A fitted model's guesses for known or invented materials (not simulated directly):

an ML model of a dielectric-dependent hybrid with spin–orbit coupling run on β-Al₁.₂₅In₀.₂₅Ga₀.₅O₃/β-Al₀.₇₅In₀.₅Ga₀.₇₅O₃ interface, (−201) orientation, at the in-plane lattice constant of β-In₀.₂₅Ga₁.₇₅O₃ (remark: this method failed a lab check) finished: valence-band edge of the first layer above that of the second layer = -0.37 eV
an ML model of a dielectric-dependent hybrid with spin–orbit coupling run on Ca₀.₅Pb₀.₅TiO₃/AgTa₀.₇₅Sb₀.₂₅O₃ interface, (001) orientation, at the in-plane lattice constant of BaTiO₃ (remark: this method failed a lab check) finished: valence-band edge of the first layer above that of the second layer = 0.92 eV
an ML model of a dielectric-dependent hybrid with spin–orbit coupling run on K₀.₅Na₀.₅TaO₃/KTaO₃ interface, (001) orientation, at the in-plane lattice constant of KTa₀.₂₅Nb₀.₇₅O₃ (remark: this method failed a lab check) finished: valence-band edge of the first layer above that of the second layer = 0.02 eV
an ML model of a dielectric-dependent hybrid with spin–orbit coupling run on PbZr₀.₂₅Sn₀.₇₅O₃/BaHf₀.₇₅Ti₀.₂₅O₃ interface, (001) orientation, at the in-plane lattice constant of K₀.₅Ag₀.₅TaO₃ (remark: this method failed a lab check) finished: valence-band edge of the first layer above that of the second layer = 0.83 eV
an ML model of a dielectric-dependent hybrid with spin–orbit coupling run on SrHf0.75Ti0.25O3/LaScO3 on K0.5Ag0.5TaO3(001) (remark: this method failed a lab check) finished: valence-band edge of the first layer above that of the second layer = -0.30 eV
an ML model of a dielectric-dependent hybrid with spin–orbit coupling run on LaSc₀.₇₅Y₀.₂₅O₃/PbZrO₃ interface, (001) orientation, at the in-plane lattice constant of LaSc₀.₅In₀.₅O₃ (remark: this method failed a lab check) finished: valence-band edge of the first layer above that of the second layer = -0.81 eV
an ML model of a dielectric-dependent hybrid with spin–orbit coupling run on NaTa₀.₂₅Nb₀.₇₅O₃/Y₀.₅Bi₀.₅ScO₃ interface, (001) orientation, at the in-plane lattice constant of LaScO₃ (remark: this method failed a lab check) finished: valence-band edge of the first layer above that of the second layer = -0.54 eV
an ML model of a dielectric-dependent hybrid with spin–orbit coupling run on CaZrO3/PbSnO3 on NaSbO3(001) (remark: this method failed a lab check) finished: valence-band edge of the first layer above that of the second layer = -0.90 eV
an ML model of a dielectric-dependent hybrid with spin–orbit coupling run on SrSnO₃/BiScO₃ interface, (001) orientation, at the in-plane lattice constant of PrScO₃ (remark: this method failed a lab check) finished: valence-band edge of the first layer above that of the second layer = -1.44 eV
an ML model of a dielectric-dependent hybrid with spin–orbit coupling run on PbHfO3/NaNbO3 on SrTiO3(001) (remark: this method failed a lab check) finished: valence-band edge of the first layer above that of the second layer = 1.00 eV
an ML model of a dielectric-dependent hybrid with spin–orbit coupling run on PbZr₀.₅Sn₀.₅O₃/AgNbO₃ interface, (001) orientation, at the in-plane lattice constant of Ba₀.₅Ca₀.₅Zr₀.₇₅Ti₀.₂₅O₃ (remark: this method failed a lab check) finished: valence-band edge of the first layer above that of the second layer = -0.15 eV
an ML model of a dielectric-dependent hybrid with spin–orbit coupling run on SrZr₀.₂₅Sn₀.₇₅O₃/LaScO₃ interface, (001) orientation, at the in-plane lattice constant of SrTiO₃ (remark: this method failed a lab check) finished: valence-band edge of the first layer above that of the second layer = -0.76 eV
an ML model of a dielectric-dependent hybrid with spin–orbit coupling run on β-AlIn₀.₅Ga₀.₅O₃/β-Al₀.₇₅Ga₁.₂₅O₃ interface, (010) orientation, at the in-plane lattice constant of β-Al₀.₅Ga₁.₅O₃ (remark: this method failed a lab check) finished: valence-band edge of the first layer above that of the second layer = -0.03 eV
an ML model of a dielectric-dependent hybrid with spin–orbit coupling run on β-Al₀.₇₅Ga₁.₂₅O₃/β-In₀.₂₅Ga₁.₇₅O₃ interface, (001) orientation, at the in-plane lattice constant of β-Al₀.₅Ga₁.₅O₃ (remark: this method failed a lab check) finished: valence-band edge of the first layer above that of the second layer = -0.10 eV
an ML model of a dielectric-dependent hybrid with spin–orbit coupling run on BiAl₀.₇₅Lu₀.₂₅O₃/Sr₀.₅Pb₀.₅Zr₀.₅Hf₀.₅O₃ interface, (001) orientation, at the in-plane lattice constant of PrGaO₃ (remark: this method failed a lab check) finished: valence-band edge of the first layer above that of the second layer = -0.38 eV
an ML model of a dielectric-dependent hybrid with spin–orbit coupling run on NaSbO₃/BiGaO₃ interface, (001) orientation, at the in-plane lattice constant of PrScO₃ (remark: this method failed a lab check) finished: valence-band edge of the first layer above that of the second layer = -1.35 eV
an ML model of a dielectric-dependent hybrid with spin–orbit coupling run on KSbO₃/Ba₀.₅Sr₀.₅TiO₃ interface, (001) orientation, at the in-plane lattice constant of K₀.₅Ag₀.₅NbO₃ (remark: this method failed a lab check) finished: valence-band edge of the first layer above that of the second layer = -0.70 eV
an ML model of a dielectric-dependent hybrid with spin–orbit coupling run on LaAl₀.₅Y₀.₅O₃/K₀.₅Ag₀.₅Ta₀.₇₅Sb₀.₂₅O₃ interface, (001) orientation, at the in-plane lattice constant of SrSnO₃ (remark: this method failed a lab check) finished: valence-band edge of the first layer above that of the second layer = -0.09 eV
an ML model of a dielectric-dependent hybrid with spin–orbit coupling run on AgTaO₃/CaTiO₃ interface, (001) orientation, at the in-plane lattice constant of NdGaO₃ (remark: this method failed a lab check) finished: valence-band edge of the first layer above that of the second layer = 0.70 eV
an ML model of a dielectric-dependent hybrid with spin–orbit coupling run on PbSnO₃/Sr₀.₅Pb₀.₅TiO₃ interface, (001) orientation, at the in-plane lattice constant of BaSnO₃ (remark: this method failed a lab check) finished: valence-band edge of the first layer above that of the second layer = -0.32 eV
an ML model of a dielectric-dependent hybrid with spin–orbit coupling run on β-Al₁.₂₅Ga₀.₇₅O₃/β-Al₁.₅Ga₀.₅O₃ interface, (−201) orientation, at the in-plane lattice constant of β-Ga₂O₃ (remark: this method failed a lab check) finished: valence-band edge of the first layer above that of the second layer = 0.08 eV
an ML model of a dielectric-dependent hybrid with spin–orbit coupling run on YScO₃/LaAl₀.₂₅Ga₀.₇₅O₃ interface, (001) orientation, at the in-plane lattice constant of PrScO₃ (remark: this method failed a lab check) finished: valence-band edge of the first layer above that of the second layer = -0.07 eV
an ML model of a dielectric-dependent hybrid with spin–orbit coupling run on BaSnO₃/Sr₀.₅Pb₀.₅HfO₃ interface, (001) orientation, at the in-plane lattice constant of PbHfO₃ (remark: this method failed a lab check) finished: valence-band edge of the first layer above that of the second layer = -1.31 eV
an ML model of a dielectric-dependent hybrid with spin–orbit coupling run on β-AlGaO₃/β-AlIn₀.₂₅Ga₀.₇₅O₃ interface, (010) orientation, at the in-plane lattice constant of β-AlGaO₃ (remark: this method failed a lab check) finished: valence-band edge of the first layer above that of the second layer = 0.05 eV